1. Cr₃In₂Sn₉AsO₁₈ in R-3c, no. 167: ML-r2SCAN+U shifted to the HSE06 gap estimated energy difference ΔE (absorption onset minus band gap) 0.270 eV
2. Cs2NiH6 in Fm-3m: ML-r2SCAN shifted to the HSE06 gap estimated energy difference ΔE (absorption onset minus band gap) 0.077 eV
3. ordered Mg₀.₇₅Cd₀.₂₅Sb₂ in C222, no. 21: ML-r2SCAN+rVV10 shifted to the HSE06 gap estimated energy difference ΔE (absorption onset minus band gap) 0.233 eV
4. Sr2AsC2 in C2/m: ML-r2SCAN shifted to the HSE06 gap estimated energy difference ΔE (absorption onset minus band gap) 0.405 eV